Machine-learning estimates, not calculations

## P-3m1 Ge2As2Te5 (0001)/R3m MoS2 (0001) interface
estimated r²SCAN+rVV10 results
interfacial work of separation: 0.29 J/m²

## P6_3/mmc Pt2Si3 (0001)/P6_3/mmc Hf2S (0001) interface
estimated r²SCAN+rVV10 results
interfacial work of separation: 3.99 J/m²